ML estimates for known or invented materials

hexagonal PtSb(10-10) on top of face-centered cubic Pd(110), fit 3
functional: ML-r2SCAN+rVV10
remark: this method failed a lab check
work of separation: 2.9 J/m²

HfSiS contact to ZrNCl monolayer
functional: ML-r2SCAN+rVV10 with HSE06 band edges
remark: this method failed a lab check
electron barrier: 0.3 eV

Mg3CdSc8Se16 [P2/m]
functional: ML-r2SCAN+rVV10
formation energy: -1.8 eV/atom

ZnRb3B5O10 [No. 14]
functional: ML-r2SCAN
predicted band gap: 4.8 eV

Zr4Ra2O9F2 [No. 12], oxygen-on-fluorine antisite defect (O_F)
functional: ML-HSE06
remark: further charges may be stable
transition level above valence band (0/-1): 1.2 eV

amorphous Si78Fe22 oxide
functional: ML-r2SCAN+rVV10
remark: a learned potential made the glass
Young's modulus: 64 GPa

Pt9Ag2CuAl12Ca6 [No. 115]
functional: ML-r2SCAN
formation energy: -0.9 eV/atom

FrPaO3 [Fd-3m], (110) surface, from the bulk band edges
functional: ML-r2SCAN
ionization energy: 4.9 eV